At the ML-r2SCAN with HSE06 band edges level, the Hf$_{2}$Pd–c-BN (001) interface (remark: this method failed a lab check) shows an n-type Schottky barrier of 3.00 eV.
At the ML-r2SCAN with HSE06 band edges level, La3In on GaAs(001) (remark: this method failed a lab check) shows an n-type Schottky barrier of 0.19 eV.
According to ML-r²SCAN, a neutral Sn vacancy defect (VSn) in Ag$_{2}$GeSnS$_{4}$ (space group Pmma, #51) (Sn-rich) has a formation energy of 2.21 eV.
At the ML-r2SCAN+rVV10 level, FrCsPoBr6 (space group P4/ncc, No. 130) shows a conduction-band effective mass of 0.74 m_e.
At the ML-r²SCAN level, Bi2Ti3O9 (space group P21) shows a valence-band hole effective mass of 3.7 m_e.
According to ML-r2SCAN with HSE06 band edges, the Sc$_{2}$Pt–Ge (001) interface (remark: this method failed a lab check) has an n-type Schottky barrier of 0.25 eV.
At the ML-r²SCAN level, Pd$_{3}$Mo in contact with a-ZrO$_{2}$ (remark: a learned potential made the glass) shows a rigid work of separation of 1.41 J m-2.
According to ML-r2SCAN+rVV10, monolayer HfS2 on VN(100) has an unrelaxed W$_{sep}$ of 0.75 J m-2.